Estimates for ideal, clean interfaces

TaO2(110) grown on IrSi(011) / ML-r2SCAN+rVV10 / work of separation: 1.67 J/m²
Cr2AlC(0001) grown on RbDyO2(10-14) / ML-r2SCAN+rVV10 (remark: this method failed a lab check: work of separation) / work of separation: 1.62 J/m²
BiOCl(001) grown on Ba3GeO(010) / ML-r2SCAN+rVV10 / work of separation: 0.73 J/m²
R-3m PtCoO2(11-20) on Pnnm FeSe2(001) / ML-r2SCAN+rVV10 (remark: this method failed a lab check: work of separation) / work of separation: 1.83 J/m²